1. Re on CdS(0001): ML-r2SCAN meta-GGA interface energy 1.08 J/m²
2. TaPt2 on InGaP2(001): ML-r2SCAN meta-GGA interface energy 0.91 J/m²
3. Cr3Si–BAs(001) interface: ML-r2SCAN meta-GGA interface energy 2.16 J/m²
4. ZrRu–AlN(0001) interface: ML-r2SCAN meta-GGA interface energy 2.39 J/m²